Learned estimates of DFT results for materials that may not exist

Within ML-DFT (r2SCAN), Ca2InSn3 in Cmmm is found to have an interband imaginary permittivity ε″ at 3 eV of 9.0.

Within ML-DFT (r2SCAN), Au1 Ba2 P2 in C2/m, No. 12 is found to have a predicted band-gap energy (incl. SOC) of 0.01 eV.

Within ML-DFT (r2SCAN), I1 Na1 O10 Pb2 Ti2 in P2₁/c, No. 14 is found to have a strongest infrared line wavenumber of 495 cm⁻¹.

Al2 Mg2 Pr1 in I4/mmm, No. 139 was studied in ML-DFT (r2SCAN), where its reflectivity at the dip equals 51.6 %.

Within ML-r²SCAN+U+rVV10 and HSE06, C₃H₃FeNaO₆ in P2₁3, No. 198 is found to have a summed IR intensity ΣI_IR of 6363 km/mol.

La2 O2 Se1 in Cmmm, No. 65 was studied in ML-DFT (r2SCAN), where its minimum lattice contribution to the thermal conductivity equals 0.634 W/mK.

Fr2CsSb in F-43m was studied in ML-r²SCAN+rVV10, where its predicted minimum vertical gap between the valence and conduction bands equals 1.02 eV.

Ge2 Pd1 Sb2 Y1 in Pnma, No. 62 was studied in ML-DFT (r2SCAN), where its Debye temp. equals 266 K.

Within ML-DFT (r2SCAN), Ca4SbAsPt5 in R-3m is found to have an absorptive part ε2 of the interband dielectric function averaged from 800 to 2500 nm of 29.6.

Within ML-r²SCAN+rVV10 with HSE06 band edges, a native tellurium interstitial (Teᵢ) in Hg2 Mg1 Te3 in Cmc2₁, No. 36 (defect formation energy minimized over growth conditions) (remark: further charges may be stable) is found to have an E_f(q = +1, EF = E_VBM) of 1.23 eV.

Within ML-DFT (r2SCAN), Mg2 Mo1 Pt9 in P4/mmm, No. 123 is found to have a theoretical density of 17.4 g/cc.

Within ML-DFT (r2SCAN), Cu2 Sn1 in Cm, No. 8 is found to have a R(450 nm) of 68.0 %.

Within ML-DFT (r2SCAN), La3 Mg1 Zn2 in P4/mmm, No. 123 is found to have a density of states at the Fermi level of 0.93 per eV per atom.

C4 Na3 Pd2 Tl3 in R3̄m, No. 166 was studied in ML-DFT (r2SCAN), where its energy of the lowest-lying plasmon equals 9.0 eV.

F9 K2 Rb1 Zn3 in C2/m, No. 12 was studied in ML-DFT (r2SCAN), where its m*_DOS (electrons) equals 0.49 m_e.

C1 Gd1 La1 in P3m1, No. 156 was studied in ML-r²SCAN+rVV10, where its absorptive part ε2 of the interband dielectric function averaged from 800 to 2500 nm equals 17.2.